Surrogate-model predictions

crystal & symmetry & case & method & remark & result \\
\hline
2H-tungsten(IV) selenide & P6$_3$/mmc & Re-Mn pair (Re$_\text{W}$–Mn$_\text{i}$) & estimated HSE06 hybrid DFT & shallow levels aren't counted & (+3/+2) level's depth below the conduction band minimum 1.35 eV \\
ZnTe (zinc telluride) & F-43m & vacancy-mediated Si diffusion on the Zn sublattice, zinc-blende, neutral & estimated HSE06 hybrid DFT & - & migration barrier 1.92 eV \\
low quartz (silicon(IV) oxide) & - & N-Sc pair (N$_\text{O}$–Sc$_\text{Si}$) & ML-estimated HSE06 hybrid DFT & - & binding energy of the complex for (N$_\text{O}$–Sc$_\text{Si}$)$^{+3}$ from N$_\text{O}^{+1}$ + Sc$_\text{Si}^{+1}$ + h⁺ (> 0 is attractive) 3.75 eV \\
monoclinic zirconium(IV) oxide & P2$_1$/c & Ca-Sb pair (Ca$_\text{Zr}$–Sb$_\text{Zr}$) & surrogate HSE06 hybrid DFT & - & binding energy of the complex for Fermi energy at mid-gap (> 0 is attractive) 0.58 eV \\
zinc-blende ZnSe & F-43m & vacancy of Se next to interstitial K & surrogate HSE06 hybrid DFT & shallow levels aren't counted & (+1/-1) level relative to the valence band maximum 1.97 eV \\
ferroelectric orthorhombic hafnium(IV) oxide & - & W-Na pair (W$_\text{Hf}$–Na$_\text{i}$) & surrogate HSE06 hybrid DFT & shallow levels aren't counted & (+3/+2) level's depth below the conduction band minimum 3.19 eV \\
wurtzite gallium mononitride & - & vacancy-Co pair (V$_\text{Ga}$–Co$_\text{i}$) & estimated HSE06 hybrid DFT & shallow levels aren't counted & (+2/+1) level relative to the valence band maximum 0.97 eV \\
ZnO & P63mc & Fe migration by the interstitial mechanism, wurtzite, charge +3 & surrogate HSE06 hybrid DFT & - & migration barrier 0.88 eV \\
diamond-cubic germanium & Fd-3m & Al-W pair (Al$_\text{Ge}$–W$_\text{Ge}$) & estimated HSE06 hybrid DFT & - & binding energy of the complex for (Al$_\text{Ge}$–W$_\text{Ge}$)$^{0}$ from Al$_\text{Ge}^{-1}$ + W$_\text{Ge}^{+1}$ (> 0 is attractive) 0.51 eV \\
LaAlO$_3$ (lanthanum aluminium oxide) & R-3c & As interstitial migration, rhombohedral, +1 charge state & ML-r2SCAN meta-GGA & - & migration barrier 1.49 eV \\
α-aluminum(III) oxide & R-3c & Ba-Hf pair (Ba$_\text{Al}$–Hf$_\text{Al}$) & ML-predicted HSE06 hybrid DFT & - & binding energy of the complex for (Ba$_\text{Al}$–Hf$_\text{Al}$)$^{0}$ from Ba$_\text{Al}^{-1}$ + Hf$_\text{Al}^{+1}$ (> 0 is attractive) 0.9 eV \\
cubic yttrium sesquioxide & Ia-3 & Ca-Mn pair (Ca$_\text{Y}$–Mn$_\text{i}$) & ML-estimated HSE06 hybrid DFT & - & binding energy of the complex for neutral defects (> 0 is attractive) 3.58 eV \\
Si & Fd-3m & C migration by the vacancy mechanism, diamond-cubic, on Si's site, paired with a vacancy of Si, charge 0 & estimated r2SCAN meta-GGA & - & migration barrier 2.65 eV \\
Si2N2O & Cmc21 & F on N's site next to Ta on Si's site & ML-estimated HSE06 hybrid DFT & - & binding energy of the complex for neutral defects (> 0 is attractive) 1.43 eV \\
hafnon (hafnium(IV) silicate) & - & Sn-vacancy pair (Sn$_\text{Si}$–V$_\text{Si}$) & ML-estimated HSE06 hybrid DFT & shallow levels aren't counted & (+1/0) level relative to the valence band maximum 0.73 eV \\
4H-carborundum & - & B-N pair (B$_\text{Si}$–N$_\text{i}$) & surrogate HSE06 hybrid DFT & shallow levels aren't counted & (-1/-2) level relative to the valence band maximum 2.83 eV \\